Surrogate-model predictions

Cu(111) [Fm3̄m]/TiTc(110) [Pm3̄m] / ML-predicted r2SCAN+rVV10 / work of separation: 3.95 J/m²
Cu₂GeTe₃(101) [Imm2]/CaIn₂P₂(0001) [P6₃/mmc] / ML-predicted r2SCAN+rVV10 (remark: this method failed a lab check: work of separation) / work of separation: 1.54 J/m²